Output of a DFT surrogate for possibly hypothetical materials

ML-r2SCAN+rVV10 run on amorphous Ge40Te44Se16 (remark: a learned potential made the glass) finished: mass density (ρ) = 5.19 g/cm3
ML-r2SCAN+rVV10 run on melt-quenched amorphous SiZrON (39.3 at.% Si, 2.5 at.% Zr, 7.6 at.% O and 50.7 at.% N) (remark: a learned potential made the glass) finished: mass density (ρ) = 3.18 g/cm3
ML-r2SCAN+rVV10 run on melt-quenched amorphous Se-As-Ga (37 at.% As and 13 at.% Ga, balance Se) (remark: a learned potential made the glass) finished: mass density (ρ) = 4.58 g/cm3
ML-r2SCAN+rVV10 run on melt-quenched amorphous Sn-Nb-O (cation ratio Sn:Nb = 84:16) (remark: a learned potential made the glass) finished: mass density (ρ) = 6.23 g/cm3
ML-r2SCAN meta-GGA run on amorphous Fe64B15Ga14Zr7 (remark: a learned potential made the glass) finished: mass density (ρ) = 7.37 g/cm3
ML-r2SCAN+rVV10 run on melt-quenched amorphous Te/Zr-doped HfO2 (9 cation % Te and 7 cation % Zr) (remark: a learned potential made the glass) finished: mass density (ρ) = 8.78 g/cm3
ML-r2SCAN+rVV10 run on amorphous Hf55Al27P18 oxide (remark: a learned potential made the glass) finished: mass density (ρ) = 6.54 g/cm3
ML-r2SCAN+rVV10 run on melt-quenched amorphous Se-Hf-Te (32 at.% Hf and 6 at.% Te, balance Se) (remark: a learned potential made the glass) finished: mass density (ρ) = 7.80 g/cm3
ML-r2SCAN+rVV10 run on melt-quenched amorphous tin indium aluminum oxide (Sn0.58In0.39Al0.03O1.79) (remark: a learned potential made the glass) finished: mass density (ρ) = 6.64 g/cm3
ML-r2SCAN+rVV10 run on melt-quenched amorphous lutetium hafnium zirconium oxide (Lu0.6Hf0.25Zr0.15O1.7) (remark: a learned potential made the glass) finished: mass density (ρ) = 8.76 g/cm3
ML-r2SCAN+rVV10 run on melt-quenched amorphous Si-Ba-Ge-O (cation ratio Si:Ba:Ge = 83:10:7) (remark: a learned potential made the glass) finished: mass density (ρ) = 2.74 g/cm3
ML-r2SCAN meta-GGA run on a-Sn-Mo-Hf-Ir (20 at.% Mo, 15 at.% Hf and 10 at.% Ir, balance Sn) (remark: a learned potential made the glass) finished: mass density (ρ) = 9.94 g/cm3
ML-r2SCAN meta-GGA run on a-Fe-Cr-Ti (18 at.% Cr and 16 at.% Ti, balance Fe) (remark: a learned potential made the glass) finished: mass density (ρ) = 6.90 g/cm3
ML-r2SCAN+rVV10 run on melt-quenched amorphous Ge-Se-In (32 at.% Se and 17 at.% In, balance Ge) (remark: a learned potential made the glass) finished: mass density (ρ) = 5.33 g/cm3
ML-r2SCAN+rVV10 run on amorphous Si69Al31 oxynitride with 45% N (remark: a learned potential made the glass) finished: mass density (ρ) = 2.86 g/cm3
ML-r2SCAN meta-GGA run on a-Co-B-P-Ti (14 at.% B, 6 at.% P and 6 at.% Ti, balance Co) (remark: a learned potential made the glass) finished: mass density (ρ) = 7.99 g/cm3
ML-r2SCAN+rVV10 run on melt-quenched amorphous silicon lithium sodium oxide (Si0.67Li0.22Na0.11O1.505) (remark: a learned potential made the glass) finished: mass density (ρ) = 2.30 g/cm3
ML-r2SCAN+rVV10 run on melt-quenched amorphous Te-Ge-Sb (34 at.% Ge and 26 at.% Sb, balance Te) (remark: a learned potential made the glass) finished: mass density (ρ) = 5.71 g/cm3
ML-r2SCAN+rVV10 run on melt-quenched amorphous zinc tungsten zirconium oxide (Zn0.67W0.24Zr0.09O1.57) (remark: a learned potential made the glass) finished: mass density (ρ) = 6.02 g/cm3
ML-r2SCAN meta-GGA run on a-W-Sr (45 at.% Sr, balance W) (remark: a learned potential made the glass) finished: mass density (ρ) = 7.50 g/cm3
ML-r2SCAN+rVV10 run on melt-quenched amorphous Nb-Ti-O (cation ratio Nb:Ti = 92:8) (remark: a learned potential made the glass) finished: mass density (ρ) = 4.13 g/cm3
ML-r2SCAN+rVV10 run on melt-quenched amorphous indium gallium tin hafnium oxide (In0.61Ga0.26Sn0.09Hf0.04O1.565) (remark: a learned potential made the glass) finished: mass density (ρ) = 6.62 g/cm3
ML-r2SCAN meta-GGA run on amorphous Fe67Al15P6Zr12 (remark: a learned potential made the glass) finished: mass density (ρ) = 6.62 g/cm3
ML-r2SCAN+rVV10 run on melt-quenched amorphous Se-Ti-Te-Al (29 at.% Ti, 11 at.% Te and 5 at.% Al, balance Se) (remark: a learned potential made the glass) finished: mass density (ρ) = 4.50 g/cm3